Output of a DFT surrogate for known or invented materials (not first-principles results).

[ML-r2SCAN] YScCuZn in P-1: incompressibility = 73 GPa